ML-HSE06 hybrid DFT predicts that an O vacancy in C16H13ClO2 (P21, #4) (remark: further charges may be stable) has an E(+/0) - E_VBM of 0.59 eV. ML-r2SCAN+rVV10 with HSE06 band edges gives a S self-interstitial in Mg3Te2S (Cc, #9) (remark: further charges may be stable) an E(+/0) - E_VBM of 0.53 eV. ML-HSE06 hybrid DFT predicts that a Nb-on-Ti substitution in strontium titanium oxide Sr6TiO8 (Fm-3m, #225) (remark: further charges may be stable) has an E(+/0) - E_VBM of 4.07 eV. ML-r2SCAN with HSE06 band edges gives a Cl-on-Se substitution in platinum selenide PtSe (P42/m, #84) (remark: further charges may be stable) an E(+/0) - E_VBM of 0.93 eV. ML-HSE06 hybrid DFT gives interstitial H in InGa3N4 (P-43m) (remark: further charges may be stable) an E(+/0) - E_VBM of 2.12 eV. ML-r2SCAN with HSE06 band edges gives a Nb-on-Ti substitution in TiO2 (titanium(IV) oxide) (P42/mnm, #136) (remark: further charges may be stable) an E(+/0) - E_VBM of 3.12 eV. ML-r2SCAN with HSE06 band edges predicts that a P self-interstitial in calcium magnesium phosphide CaMg2P2 (Pm, #6) (remark: further charges may be stable) has an E(+/0) - E_VBM of 0.89 eV. ML-HSE06 hybrid DFT gives Te on N's site in YSc3Al12N16 (P-3m1) (remark: further charges may be stable) an E(+/0) - E_VBM of 3.32 eV. ML-r2SCAN+rVV10 with HSE06 band edges gives an Ag self-interstitial in cesium silver telluride CsAg3Te2 (C2/m, #12) (remark: further charges may be stable) an E(+/0) - E_VBM of 1.00 eV. ML-r2SCAN with HSE06 band edges gives a H interstitial in Cu2HgGeS4 (I-42m, #121) (remark: further charges may be stable) an E(+/0) - E_VBM of 1.07 eV. ML-DD-RSH-CAM predicts that Ba on K's site in KEuPSe4 (Pnma) (remark: further charges may be stable) has an E(+/0) - E_VBM of 2.23 eV. ML-HSE06 hybrid DFT predicts that a Sn vacancy in Ag2MgSnSe2S2 (Fmm2, #42) (remark: further charges may be stable) has an E(+/0) - E_VBM of 0.70 eV. ML-DD-RSH-CAM predicts that Tm on Sm's site in LiSmSe2 (R-3m) (remark: further charges may be stable; 4f levels left out) has an E(+/0) - E_VBM of 0.06 eV. ML-DD-RSH-CAM predicts that a Li-on-Zn substitution in calcium copper zinc phosphide Ca2CuZn2P3 (P63/mmc, #194) (remark: further charges may be stable) has an E(+/0) - E_VBM of 0.01 eV. ML-r2SCAN+rVV10 with HSE06 band edges predicts that a Se-on-Br substitution in cesium niobium bromide CsNb4Br11 (Pmma, #51) (remark: further charges may be stable) has an E(+/0) - E_VBM of 0.10 eV. ML-HSE06 hybrid DFT gives a Te-on-I substitution in scheelite-type rubidium metaperiodate (remark: further charges may be stable) an E(+/0) - E_VBM of 1.48 eV.